Approximate values from a learned model for possibly hypothetical materials (not simulated directly)

Q: What does ML-r2SCAN, quasi-harmonic to first order give for NbNi15Sn2Sb5 (Fddd)?
A: The r2SCAN-calculated average linear thermal expansivity at T = 300 K is 13.6 ppm/°C.

Task: estimate the ML-r2SCAN+rVV10 result for the (331) face of INaO₆Pb₂ (#225).
Answer: surface energy γ 0.79 J/m2

Q: What does ML-r2SCAN+rVV10 with HSE06 band edges give for Ca₂Ta₂O₇(100) (Fd3̄m) covered by La(0001) (P6₃/mmc), fit 2 (remark: this method failed a lab check)?
A: The n-SBH is 0.58 eV.

Task: estimate the ML-r²SCAN result for Cr and Cu on each other's sites in Cu7Cr (Fm-3m) (charge: 0).
Answer: formation energy of a pair of neighbouring anti-site defects 0.27 eV

Task: estimate the ML-r2SCAN+rVV10 result for amorphous GeSiS (atomic ratio Ge:Si:S = 17:13:70) (remark: a learned potential made the glass).
Answer: formation energy per atom -0.39 eV/atom

Task: estimate the ML-HSE result for BiPO4 (Pnma).
Answer: static dielectric constant 27.9

Task: estimate the ML-r²SCAN result for BeS₄Zn₃ (#121).
Answer: electronic part of the relative permittivity at the r²SCAN level 5.34

Q: What does ML-HSE06 + SOC give for Si0.4375Ge0.5625/Si0.96875Sn0.03125 on Si0.75Ge0.25(001) (remark: this method failed a lab check)?
A: The conduction band discontinuity ΔEc (positive if higher in Si₀.₉₆₈₇₅Sn₀.₀₃₁₂₅) is -0.29 eV.